Rough figures, taken from calculations and perturbed at random

Crystal & Space group & System & Method & Charge-conserving binding energy for Al_Hf(0) + F_O(+1) → Al_Hf–F_O(+1) [eV] \\
\hline
monoclinic HfO2 & P21/c & Al in place of one Hf atom paired with F substituting for O & approximate HSE06 & 0.18 \\